Machine-learning estimates, not calculations

- monoclinic HfO2, complex of the Mn-on-Hf substitution and the Ta-on-Hf substitution at nearest-neighbour separation: estimated HSE06 (remark: shallow levels aren't counted) E(-2/-3) − E_VBM 5.26 eV
- α-Al2O3, +6 state of Te interstitial: estimated r2SCAN migration enthalpy 4.92 eV